- Cu2F14Rb7Sc (space group P3m1): ML-r2SCAN estimated band gap 1.02 eV